| Compound | Symmetry | System | Theory | Remark | Result |
|---|---|---|---|---|---|
| Ta4Si2C | Fd-3m | - | ML-r²SCAN, quasi-harmonic to first order | - | direction-averaged linear expansion coefficient αL(300 K) computed with the r2SCAN functional 5.7 ppm/°C |
| amorphous aluminum silicon boron oxynitride (Al0.62Si0.2B0.18O0.868N0.488) | - | - | ML-DFT-r2SCAN | a learned potential made the glass | static relative permittivity 7.9 |
| AgO2 | Pa-3 | - | ML-DFT-r2SCAN | - | electron-phonon resistivity at 300 K 28.4 uOhm cm |
| Mg4InGaMoO10 | P2_1 | - | ML-DFT-r2SCAN | - | bulk elastic modulus 151 GPa |
| a-W0.64Te0.36 | - | - | ML-DFT-r2SCAN | a learned potential made the glass; the modulus is about 15% above a fully relaxed glass's | E-modulus 76 GPa |
| Cd4SeS3 | Pmn2_1 | As(Se) | ML-DFT-HSE06 | further charges may be stable | (1+/0) level relative to the valence band maximum 0.37 eV |
| a-S0.83Sb0.11Ge0.06 | - | - | ML-DFT-HSE06 | a learned potential made the glass | estimated bandgap energy with band tails omitted 2.58 eV |
| CaS(100) (Fm-3m) grown on ThGe(100) (Fm-3m), fit 2 | - | - | ML-r²SCAN+rVV10 | this method failed a lab check | W_sep 0.78 J/m2 |
| NaI(100) (Fm-3m)/Nb2O5(100) (C2/c) heterojunction | - | - | ML-r²SCAN+rVV10 with HSE06 band edges | - | barrier height for holes going from NaI to Nb2O5 2.40 eV |
| Y2ZnGeO6 | P21/c | Eu on Y's site | ML-r²SCAN with HSE06 band edges | further charges may be stable | (0/1-) level relative to the valence band maximum 3.77 eV |
| Sr2TiOF6 | Cc | - | ML-DFT-r2SCAN | - | static k value 11.6 |
| CsSi20Ge3H7 | P3m1 | - | ML-DFT-r2SCAN | - | average electron effective mass 0.38 m0 |
| Sm(0001) (P6_3/mmc) contact on Cu2CdGeTe4(110) (I-42m) | - | - | ML-r²SCAN+rVV10 with HSE06 band edges | this method failed a lab check; 4f levels left out | Ec − EF at the interface 0.13 eV |
| Sc8CTe3S3 | R-3m | - | ML-DFT-r2SCAN | - | estimated band gap 0.00 eV |
| I-doped W at 800 K | - | - | ML-DFT-r2SCAN | - | ΔG_seg at grain boundaries -2.33 eV |
| Ca4Al6O12(SO4) | I-4 | - | ML-DFT-HSE06 | - | electronic part of the relative permittivity (εel) 2.39 |